Neural-network predictions for known or invented materials

## Ti5Sn3 on SiGe(110)
ML-r2SCAN with HSE06 band edges results
remark: this method failed a lab check
E_F − E_v at the interface: 0.47 eV

## GdSi2 on SiGe (110)
ML-r2SCAN with HSE06 band edges results
remark: this method failed a lab check; 4f levels left out
E_F − E_v at the interface: 0.22 eV

## Pt2Ge on diamond(110)
ML-r2SCAN with HSE06 band edges results
remark: this method failed a lab check
E_F − E_v at the interface: 1.11 eV

## ZrGa2 on O-terminated diamond(110)
ML-r2SCAN with HSE06 band edges results
remark: this method failed a lab check
E_F − E_v at the interface: 1.94 eV

## ScAs on SiGe (110)
ML-r2SCAN with HSE06 band edges results
remark: this method failed a lab check
E_F − E_v at the interface: 0.42 eV

## YCu2 on GaN (000-1)
ML-r2SCAN with HSE06 band edges results
remark: this method failed a lab check
E_F − E_v at the interface: 2.44 eV

## Ag3Sn on diamond (111)
ML-r2SCAN with HSE06 band edges results
remark: this method failed a lab check
E_F − E_v at the interface: 1.23 eV

## Ti3Sb on AlGaN2 (0001)
ML-r2SCAN with HSE06 band edges results
remark: this method failed a lab check
E_F − E_v at the interface: 3.20 eV

## Cr3Ga on CdSe(0001)
ML-r2SCAN with HSE06 band edges results
remark: this method failed a lab check
E_F − E_v at the interface: 1.75 eV

## MgPd on c-BN (110)
ML-r2SCAN with HSE06 band edges results
remark: this method failed a lab check
E_F − E_v at the interface: 3.46 eV

## VIr on AlP (110)
ML-r2SCAN with HSE06 band edges results
remark: this method failed a lab check
E_F − E_v at the interface: 1.58 eV

## NbAl3 on O-terminated diamond (110)
ML-r2SCAN with HSE06 band edges results
remark: this method failed a lab check
E_F − E_v at the interface: 2.08 eV

## Zr5Si3 on SiGe (100)
ML-r2SCAN with HSE06 band edges results
remark: this method failed a lab check
E_F − E_v at the interface: 0.53 eV

## RuSb on Ge (100)
ML-r2SCAN with HSE06 band edges results
remark: this method failed a lab check
E_F − E_v at the interface: 0.00 eV

## TiC on Ge (110)
ML-r2SCAN with HSE06 band edges results
remark: this method failed a lab check
E_F − E_v at the interface: 0.18 eV

## Zr2Rh on InAs (100)
ML-r2SCAN with HSE06 band edges results
remark: this method failed a lab check
E_F − E_v at the interface: 0.72 eV

## Ti3Au on Ga2AsSb(001)
ML-r2SCAN with HSE06 band edges results
remark: this method failed a lab check
E_F − E_v at the interface: 0.33 eV

## Rh2Sb on GaN(0001)
ML-r2SCAN with HSE06 band edges results
remark: this method failed a lab check
E_F − E_v at the interface: 2.36 eV

## MoN on diamond (111)
ML-r2SCAN with HSE06 band edges results
remark: this method failed a lab check
E_F − E_v at the interface: 1.20 eV

## NbRh3 on β-Ga2O3 (100)
ML-r2SCAN with HSE06 band edges results
remark: this method failed a lab check
E_F − E_v at the interface: 3.67 eV

## ScB12 on Ge (100)
ML-r2SCAN with HSE06 band edges results
remark: this method failed a lab check
E_F − E_v at the interface: 0.18 eV

## ReB2 on GaN (000-1)
ML-r2SCAN with HSE06 band edges results
remark: this method failed a lab check
E_F − E_v at the interface: 2.82 eV

## Co2P on AlGaAs2(001)
ML-r2SCAN with HSE06 band edges results
remark: this method failed a lab check
E_F − E_v at the interface: 0.77 eV

## MnN on AlGaN2 (000-1)
ML-r2SCAN with HSE06 band edges results
remark: this method failed a lab check
E_F − E_v at the interface: 1.92 eV